Approximate values: calculated results with some random noise added.

The predicted conduction offset (film less substrate) for C2/m In2Si2O7(110) on Fd-3m C(111), using approximate r2SCAN+rVV10 with HSE06 band edges, is -3.33 eV.
For reference, the approximate r2SCAN+rVV10 with HSE06 band edges conduction offset (film less substrate) for gallium phosphide (111)B on top of praseodymium oxysulfide (0001) (remark: 4f levels left out) is -0.87 eV.
What does approximate r2SCAN+rVV10 with HSE06 band edges give for the conduction offset (film less substrate) of Ia-3d Y3Al5O12(110) on F-43m AlSb(110)? about 0.75 eV.
Density functional theory with approximate r2SCAN+rVV10 with HSE06 band edges puts the conduction offset (film less substrate) for tin monoxide (001) on top of Ag2BaS2(0001) at about -1.59 eV.
The conduction offset (film less substrate) obtained with approximate r2SCAN+rVV10 with HSE06 band edges for titanium dioxide (101) (I41/amd) on top of cubic zinc sulfide (110) is about -1.76 eV.
Turning to P4/nmm Bi2OS2(001) on I-42d CuInTe2(001), the approximate r2SCAN+rVV10 with HSE06 band edges conduction offset (film less substrate) amounts to 0.13 eV.
The approximate r2SCAN+rVV10 with HSE06 band edges value of the conduction offset (film less substrate) for zinc tin arsenide (101) on top of scandium vanadate (100) is 0.34 eV.
With exchange and correlation described by approximate r2SCAN+rVV10 with HSE06 band edges, the conduction offset (film less substrate) for V2Se9(110) on top of cubic zinc sulfide (110) is -0.81 eV.
For reference, the approximate r2SCAN+rVV10 with HSE06 band edges conduction offset (film less substrate) for Pmc21 ScAlN2(110) [wurtzite (10-10)] on Pnma Ca2SiO4(100) is about 0.5 eV.
With exchange and correlation described by approximate r2SCAN+rVV10 with HSE06 band edges, the conduction offset (film less substrate) for P-3m1 La2O2Se(0001) on P63mc InN(0001)A is about 2.82 eV.
